Estimates for ideal, clean interfaces

1. Cmce CoGe2(110) on P3121 Te(10-10): ML-estimated r²SCAN+rVV10 (remark: this method failed a lab check: work of separation) work of separation 1.62 J/m²
2. Li(100) (Im-3m) grown on YP(100) (Fm-3m): ML-estimated r²SCAN+rVV10 work of separation 0.94 J/m²
3. Cmcm Pd3S(110) on Pm-3m HfRu(110): ML-estimated r²SCAN+rVV10 work of separation 3.73 J/m²
4. Ta4AlC3(0001) (P6_3/mmc) grown on Na3Sb(0001) (P6_3/mmc): ML-estimated r²SCAN+rVV10 (remark: this method failed a lab check: work of separation) work of separation 1.33 J/m²
5. Cu3Au(111) (Pm-3m) grown on Sc5Si3(0001) (P6_3/mcm): ML-estimated r²SCAN+rVV10 work of separation 2.74 J/m²
6. ScAlN2(010) (Pmc2_1) [wurtzite (10-10)] grown on BaSnF6(11-20) (R-3): ML-estimated r²SCAN+rVV10 work of separation 1.71 J/m²
7. ThRh3(111) (Pm-3m) grown on V3Ge(111) (Pm-3n): ML-estimated r²SCAN+rVV10 work of separation 4.28 J/m²
8. RuB2(110) (Pmmn) grown on TaN(10-10) (P-6m2): ML-estimated r²SCAN+rVV10 work of separation 2.35 J/m²
9. CaS(100) (Fm-3m) grown on ThCl4(001) (I4_1/amd): ML-estimated r²SCAN+rVV10 work of separation 0.41 J/m²
10. Ca3WO6(010) (P2_1/c) grown on BaSrTi2O6(100) (I4mm) [perovskite (110)]: ML-estimated r²SCAN+rVV10 work of separation 1.69 J/m²
11. Mo(110) on YB6(111) (calcium hexaboride structure): ML-estimated r²SCAN+rVV10 (remark: this method has passed no lab check, and failed one on pairs that react) work of separation 3.63 J/m²
12. Fe2B(001) (I4/mcm) grown on ScAs(100) (Fm-3m): ML-estimated r²SCAN+rVV10 work of separation 2.48 J/m²
13. Fm-3m Ir(100) on Pm-3m ScPt3(111): ML-estimated r²SCAN+rVV10 work of separation 4.64 J/m²
14. CuTe(001) (Pmmn) grown on Cr2AlC(0001) (P6_3/mmc): ML-estimated r²SCAN+rVV10 work of separation 2.18 J/m²
15. Nb3Te(110) (Pm-3n) grown on CoPt(100) (P4/mmm): ML-estimated r²SCAN+rVV10 work of separation 4.83 J/m²
16. P63mc AlN(10-10) on Fd-3m La2Zr2O7(110): ML-estimated r²SCAN+rVV10 work of separation 1.29 J/m²
17. BaO2(001) (I4/mmm) grown on Zr2N2S(0001) (P6_3/mmc): ML-estimated r²SCAN+rVV10 work of separation 0.84 J/m²
18. P4/mmm FePd(001) on I4/mmm Sr4As2O(001): ML-estimated r²SCAN+rVV10 (remark: this method failed a lab check: work of separation) work of separation 1.72 J/m²
19. Pm-3m LaPd3(100) on Pm-3m NiAl(110): ML-estimated r²SCAN+rVV10 work of separation 3.37 J/m²
20. Cu2S(100) (P4_32_12) grown on InGaSb2(100) (P-4m2) [zincblende (110)]: ML-estimated r²SCAN+rVV10 work of separation 0.46 J/m²
21. Cu2ZnGeSe4(101) (I-42m) grown on NaTmS2(0001) (R-3m): ML-estimated r²SCAN+rVV10 work of separation 0.44 J/m²
22. SrHCl(001) (P4/nmm) grown on CdSnAs2(100) (I-42d): ML-estimated r²SCAN+rVV10 work of separation 0.16 J/m²
23. RbO(013) (Immm) grown on InAs(110) (F-43m): ML-estimated r²SCAN+rVV10 work of separation 0.4 J/m²
24. W(111) (Pm-3n) grown on Ni(100) (Fm-3m): ML-estimated r²SCAN+rVV10 work of separation 5 J/m²
25. P-6m2 LiPd(0001) on I41/amd GdVO4(100): ML-estimated r²SCAN+rVV10 (remark: this method failed a lab check: work of separation) work of separation 1.99 J/m²
26. TaB(010) (Cmcm) grown on Rb2PtCl6(100) (Fm-3m): ML-estimated r²SCAN+rVV10 (remark: this method failed a lab check: work of separation) work of separation 0.78 J/m²
27. YCu5(0001) (P6/mmm) grown on Co(0001) (P6_3/mmc): ML-estimated r²SCAN+rVV10 work of separation 3.67 J/m²
28. Pt3Si(10-1) (C2/m) grown on ScAs(100) (Fm-3m): ML-estimated r²SCAN+rVV10 work of separation 1.9 J/m²
29. Im-3m Ta(110) on P4/nmm BiOCl(001): ML-estimated r²SCAN+rVV10 (remark: this method failed a lab check: work of separation) work of separation 0.84 J/m²
30. RuAl(100) (Pm-3m) grown on YRh2(100) (Fd-3m): ML-estimated r²SCAN+rVV10 work of separation 4.05 J/m²
31. PtSe2(0001) (P-3m1) grown on TiSi2(010) (Fddd): ML-estimated r²SCAN+rVV10 work of separation 0.87 J/m²
32. ThNi2(10-10) (P6/mmm) grown on Sb2S3(101) (Pnma): ML-estimated r²SCAN+rVV10 (remark: this method failed a lab check: work of separation) work of separation 2.58 J/m²